These calculated values have been blurred a little, so none is exact

We ran approximate r2SCAN on Ta on interstitial sites in the +2 charge state in ZnSe (F-43m) (zinc-blende, unpaired electrons: 3) (remark: If the spin changes on the way, to 1 unpaired electrons, the barrier in r2SCAN could be as low as 1.30 eV) and found that its activation energy for migration (in all three dimensions) is 1.87 eV. When the Sr_Zr-Ti_Zr complex in monoclinic ZrO2 (P21/c) is calculated with approximate HSE06, the pair binding energy (Sr_Zr(-2) + Ti_Zr(-1) → Sr_Zr–Ti_Zr(-3)) is 0 eV. We ran approximate HSE06 on substitutional phosphorus on the silicon sublattice paired with a carbon vacancy in 3C-SiC (F-43m) and found that its pair binding energy for a Fermi level at the conduction band's bottom is 0.89 eV. When Si in place of one Hf atom paired with Y on the Hf site in m-HfO2 is calculated with approximate HSE06 (remark: the host may rearrange around Si_Hf–Y_Hf(+1)), the ε(+2/+1) referenced to the valence band edge is -0.07 eV. When Ge at a site normally held by Si and a single H interstitial side by side in β-Si3N4 is calculated with approximate HSE06 (remark: some electrons of Ge_Si–H_i(-3) may be the host's own), the ε(-1/-3) − E_V is 5.46 eV. We ran approximate HSE06 on the Al_Si-B_Si complex in sinoite (Si2N2O) and found that its binding energy (positive if they attract) (Fermi level at mid-gap) is -0.47 eV. We ran approximate r2SCAN on Ge_Sn bound to a nearest-neighbour Sn vacancy [-4] in SnO2 (rutile) (remark: r2SCAN's barrier changed by -0.31 eV from the smaller supercell to the larger, so it may not be converged in the cell's size) and found that its migration energy (in all three dimensions) is 2.44 eV. When Se occupying one Si site directly beside As occupying one Si site in silicon is calculated with approximate HSE06, the binding energy (positive if they attract) (As_Si(+1) + Se_Si(0) + e⁻ → As_Si–Se_Si(0)) is 1.12 eV. When an interstitial H atom directly beside substitutional Mg on the Ga site in beta-Ga2O3 (C2/m) is calculated with approximate HSE06, the binding energy (positive if they attract) (between neutral defects) is 4.13 eV. We ran approximate HSE06 on a nearest-neighbor pair of N at an O site and substitutional F on the O sublattice in alpha-quartz SiO2 (P3221) and found that its equilibrium binding energy at the conduction band's bottom is -0.66 eV. We ran approximate HSE06 on the Si_In-V_In pair in CuAu-type InGaAs2 (an ordered alloy) and found that its ε(0/-1) referenced to the valence band edge is -0.25 eV. We ran approximate HSE06 on As on N's site next to C on N's site in wurtzite GaN (P63mc) and found that its binding energy of the pair in charge state +3 is 1.2 eV. We ran approximate HSE06 on Zn on Al's site next to interstitial Cu in alpha-Al2O3 (R-3c) (remark: Zn_Al–Cu_i can rearrange into a lower defect) and found that its binding energy (positive if they attract) (Zn_Al(-1) + Cu_i(+2) → Zn_Al–Cu_i(+1)) is 0.99 eV. When the first-neighbour pair formed by an extra H atom between lattice sites and Si substituting for La in A-La2O3 is calculated with approximate HSE06, the energy gain upon Si_La(+1) + H_i(-1) → Si_La–H_i(0) is 0.28 eV. When substitutional Mg on the Ga site immediately neighbouring Cd on the Ga sublattice in cubic GaP is calculated with approximate HSE06, the complex binding energy, Cd_Ga(-1) + Mg_Ga(-1) + 2 h⁺ → Cd_Ga–Mg_Ga(0) is 0.46 eV. We ran approximate HSE06 on substitutional O on the C site directly beside P occupying one C site in diamond and found that its binding energy (positive if they attract) (O_C(-1) + P_C(+1) → O_C–P_C(0)) is 3.11 eV. We ran approximate HSE06 on N at a site normally held by O in the first coordination shell of substitutional Zn on the In site in bixbyite In2O3 (Ia-3) and found that its ε(+3/+2) above the valence band maximum is 1.52 eV. When Mg on B's site next to O on N's site in cubic BN is calculated with approximate HSE06, the binding energy when E_F lies at the valence band's top is 1.41 eV. When Y substituting for Ge paired with Y substituting for Ge in α-quartz GeO2 (P3121) is calculated with approximate HSE06 (remark: Y_Ge can rearrange into a lower defect), the complex binding energy for total charge 0 is 2.56 eV. When the Ca_Y-Hf_Y complex in bixbyite Y2O3 is calculated with approximate HSE06, the transition level above valence band (+1/0) is 0.41 eV. When the first-neighbour pair formed by one N atom in place of a host As atom and a single Cu atom replacing Ga in zinc-blende GaAs is calculated with approximate HSE06, the reaction energy gain for Cu_Ga(-1) + N_As(0) → Cu_Ga–N_As(-1) is 0.42 eV. We ran approximate r2SCAN on B on interstitial sites with charge -1 in WS2 (bulk 2H) and found that its energy barrier for diffusion (excluding formation) (within the (0 0 1) plane) is 1.53 eV. We ran approximate r2SCAN on Be_Sc bound to a nearest-neighbour Sc vacancy with charge -4 in Sc2O3 (Ia-3) (bixbyite) (remark: The guest and the vacancy have formal charges of one sign, so they may repel, and be kept together only by the definition) and found that its migration barrier (in all three dimensions) is 2.5 eV. When In on interstitial sites [+3] in LiTaO3 (rhombohedral) is calculated with approximate r2SCAN, the rate-limiting migration barrier (within the (0 0 1) plane) is 3.75 eV.